tetragonal DyZnGa5 in P4/mmm | ML-DFT (r2SCAN) | ρ(300 K) 19 uOhm cm
tetragonal Y4CuAs in I422 | ML-DFT (r2SCAN) | ρ(300 K) 117 uOhm cm